Output of a DFT surrogate

At the ML-r²SCAN level, amorphous SiO2/HfO2 with an oxide layer of 50% Ta and 50% W (remark: a learned potential made the glass; this method failed a lab check; the HfO2 is largely crystalline) shows a shift in threshold voltage of -0.23 V.

According to ML-r²SCAN, a dilute Mn solute in cubic wolfram (Im-3m) has a solution enthalpy referenced to the pure solute element of 0.6 eV.

At the ML-r²SCAN level, a (001)-oriented triclinic Ca<sub>20</sub>Se<sub>3</sub>N<sub>10</sub>O<sub>2</sub> surface (P-1) shows a surface energy of 0.8 J/m^2.

According to ML-r²SCAN+rVV10 with HSE06 band edges, monolayer Bi2Te3 on Mg(10-10) (remark: this method failed a lab check) has a barrier height Φ<sub>Bn</sub> of -0.9 eV.

At the ML-r²SCAN level, tetragonal HfRh<sub>2</sub>Ge<sub>2</sub> (I4/mmm) shows a Drude plasma energy ħΩ_p of 4.4 eV.

At the ML model of a learned potential level, amorphous Ge<sub>32</sub>Si<sub>10</sub>Se<sub>58</sub> shows a mass density of 4.2 g/cm³.

At the ML-r²SCAN+rVV10 level, tetragonal LaY<sub>3</sub>MgMnBi<sub>7</sub> (P-4) (remark: without LO-TO splitting) shows a highest-frequency Γ mode without LO–TO splitting of 193 1/cm.

According to ML-r²SCAN, tetragonal SrAu<sub>2</sub>SiSn (P4/nmm) has a predicted bandgap energy of 0.0 eV.

At the ML-r²SCAN and r²SCAN+rVV10 level, monoclinic ZrSn<sub>2</sub>Br<sub>8</sub> (C2/m) shows a static dielectric constant ε<sub>0</sub> of 16.

According to ML-r²SCAN+rVV10, orthorhombic Sr<sub>3</sub>LaTe<sub>4</sub> (Cmmm) has a Drude plasma energy ħΩ_p of 2.9 eV.

According to ML-r²SCAN+U, orthorhombic LiPbMoF<sub>6</sub> (Imma) has a m<sub>h</sub>* of 7 m0.

According to ML-r²SCAN+rVV10, amorphous 37.7Lu<sub>2</sub>O<sub>3</sub>-46.2HfO<sub>2</sub>-16.2Al<sub>2</sub>O<sub>3</sub> (mol%) (remark: a learned potential made the glass) has a mass density of 8.3 g/cm³.